crystal & symmetry & functional & F_vib(600 K) [meV per atom] \\
\hline
GaRhY & Pnma & ML-DFT (r2SCAN) & -185 \\
Ca4Si2P2Se3 & Fd-3m & ML-r2SCAN+rVV10 & -132 \\
ordered CdTe0.75Se0.25 & P-43m & ML-r2SCAN+rVV10 & -241 \\
RuCu3O6 & R-3 & ML-DFT (r2SCAN) & -51 \\
FeV2Ge & Fm-3m & ML-DFT (r2SCAN) & -110 \\
Nb2MnTe6 & C2/m & ML-r2SCAN+rVV10 & -197 \\
Na2ZrO6H6 & P-3 & ML-DFT (r2SCAN) & 68 \\
Sr3TaNi6B6Ir7 & I4/mmm & ML-DFT (r2SCAN) & -109 \\
InSiF7 & P2_1 & ML-DFT (r2SCAN) & -48 \\
Al2HfS5 & Cmc21 & ML-DFT (r2SCAN) & -100 \\
MgCu2Sb3Pt3Se5 & Pmn21 & ML-DFT (r2SCAN) & -183 \\
calcium bromide & Pnma & ML-r2SCAN+rVV10 & -210 \\
Mo2Lu5S12 & C2/m & ML-DFT (r2SCAN) & -131 \\
Nd2MgTiO6 & P21/c & ML-DFT (r2SCAN) & -49 \\
K2Al2O(AsO4)2 & P-1 & ML-DFT (r2SCAN) & -46 \\
Zr3Al2Ca3O12 & Ia-3d & ML-DFT (r2SCAN) & -31 \\
V2H8Cl3CuNO & P-1 & ML-r2SCAN+rVV10 & 70 \\
Cd5Rb2As4 & Cmcm & ML-r2SCAN+rVV10 & -237 \\
ordered TlTe0.5Se0.5 & P4_2/mnm & ML-r2SCAN+rVV10 & -296 \\
Cu3ON & R-3 & ML-DFT (r2SCAN) & -96 \\
PrPoF & P4/nmm & ML-r2SCAN+rVV10 & -195 \\
TlGe2PTe4 & P1 & ML-DFT (r2SCAN) & -234 \\
Zn2BeP2 & I-42d & ML-r2SCAN+rVV10 & -97 \\
InSiTe3 & P-31m & ML-DFT (r2SCAN) & -207 \\
ordered CdTe0.75S0.25 & R3m & ML-r2SCAN+rVV10 & -233 \\
CaCrO4 & Cmcm & ML-DFT (r2SCAN) & -43 \\
SnCuSbS4 & Imma & ML-DFT (r2SCAN) & -159 \\
PdCaBr6 & P-31c & ML-DFT (r2SCAN) & -212 \\
Pt5Ce & P6/mmm & ML-DFT (r2SCAN) & -224 \\
AgZr3Li2Sr3Te6Se3 & Cmcm & ML-r2SCAN+rVV10 & -201 \\
Ta2ScO6 & P6_3/mcm & ML-DFT (r2SCAN) & -46 \\
Ac2Se2O7 & Immm & ML-DFT (r2SCAN) & -90 \\